Approximate values from a learned model for possibly hypothetical materials:

When PdN (space group P-6m2, #187) is calculated with ML-r2SCAN, the mean linear thermal expansion at 300 K is 9 ppm/K.
When AlCu₃Ho₃Si₂ (space group Cmc2₁, #36) is calculated with ML-r²SCAN, quasi-harmonic to first order, the mean linear thermal expansion at 300 K by r2SCAN is 12 10⁻⁶/K.